| crystal | symmetry | system | functional | remark | result |
|---|---|---|---|---|---|
| MoHf on amorphous HfSiO4 | - | - | ML-r2SCAN | a learned potential made the glass; this method failed a lab check | gate electrode EWF 4.0 eV |
| Al0.8125Ga0.1875As/GaAs0.6875P0.3125 on GaAs(001) | - | - | ML-HSE06 + SOC | this method failed a lab check | band offset VBM(Al0.8125Ga0.1875As) − VBM(GaAs0.6875P0.3125) -0.4 eV |
| InZnPdRh | F-43m, No. 216 | - | ML-r2SCAN | - | predicted band-gap energy 0.0 eV |
| tetragonal HfO2(100) with an orthorhombic Sr2Sn(001) overlayer | - | - | ML-r2SCAN+rVV10 | this method failed a lab check | W_sep 1.3 J/m^2 |
| Sn2W | P63/mmc, No. 194 | single Sn ↔ W site swap, charge: 0 | ML-r2SCAN | - | antisite pair formation energy (nearby sites) 2.8 eV |
| Th2Mg3Al6Ge3Ir2Rh2 | R3m | - | ML-r2SCAN | - | ω_p 3.2 eV |
| LiLa3SiTe7 | P63 | - | ML-HSE06 | - | E_f -1.4 eV atom⁻¹ |
| MoSrTeO6 | P-421m, No. 113 | - | ML-HSE06 | - | high-frequency dielectric constant 3.8 |
| W3Bi2O12 | P21/c, No. 14 | Cl(O) | ML-r2SCAN with HSE06 band edges | further charges may be stable | (+/0) CTL above the VBM 3.1 eV |
| BL Nb2AgS4 | - | - | ML-r2SCAN+rVV10 | this method failed a lab check | work of separation W_sep 0.41 J/m^2 |
| Sb(01-12)/ML Bi2Se3 junction | - | - | ML-r2SCAN+rVV10 | - | unrelaxed work of separation W_sep 0.3 J/m^2 |
| BaLiRbF4 | Cmcm, No. 63 | - | ML-r2SCAN | - | effective mass of holes 5 m0 |
| GaIn3Cr2Al2S12 | C2/c, No. 15 | - | ML-r2SCAN | without LO-TO splitting | ω_max(Γ) 422 cm-1 |
| Y2AuGe | P4/mmm | - | ML-r2SCAN | - | ω_p 4.1 eV |
| NaSr3Zn3B3O9F4 | P-1, No. 2 | - | ML-r2SCAN | - | m_e* 0.5 m0 |
| Y2O3-Al2O3 glass (48 mol% Al2O3, balance Y2O3) | - | - | ML-r2SCAN with HSE06's shift | a learned potential made the glass; this method failed a lab check | predicted Tauc gap energy E_T 5.6 eV |
| Ca2FeMo3O12 | I41/a | - | ML-r2SCAN | - | m_e* 5 m0 |
| Pt7Cu/GaSb(110) stack | - | - | ML-r2SCAN | - | specific interfacial energy -0.7 J/m^2 |
| B2O3-SrO glass (molar ratio 40.8:59.2) | - | - | ML-r2SCAN+rVV10 | a learned potential made the glass | elastic modulus 52 GPa |
| Al0.875Ga0.125As0.25Sb0.75/In0.3125Al0.6875As on AlSb(001) | - | - | ML-HSE06 + SOC | this method failed a lab check | band offset CBM(In0.3125Al0.6875As) − CBM(Al0.875Ga0.125As0.25Sb0.75) -0.4 eV |
| IrGe/Ge(110) stack | - | - | ML-r2SCAN with HSE06 band edges | this method failed a lab check | Schottky barrier height for electrons 0.7 eV |
| GaSnBiTe3 | C2/c | (111) surface | ML-RPBE | - | *CO adsorption energy ΔE from RPBE -0.1 eV |
| Ca3LaPd4 | P4/mmm | - | ML-r2SCAN | - | ω_p 4.1 eV |
| HgMgSe (37.5% Hg)/InAlP (56.25% In) heterojunction (substrate: In0.375Al0.625As(001)) | - | - | ML-HSE06 + SOC | this method failed a lab check | band offset VBM(Hg0.375Mg0.625Se) − VBM(In0.5625Al0.4375P) -0.3 eV |